Values estimated by a neural network for possibly hypothetical materials (not calculations)

compound; symmetry; method; remark; result
Ca₂O(O₂); P2/c; ML-DFT-r2SCAN; -; mh 3.2 mₑ
CoSi₂(111) contact to 1L SnSe₂; -; ML-r2SCAN+rVV10 with HSE06 band edges; this method failed a lab check; φBn 0.0 eV
amorphous Se51Al49 oxide; -; ML-DFT-r2SCAN; a learned potential made the glass; E_form -2.2 eV per atom
CaCd₂As₂(0001) with an AgScSe₂(101̄4) overlayer; -; ML-r2SCAN+rVV10; this method failed a lab check; interface separation energy 0.8 J/m2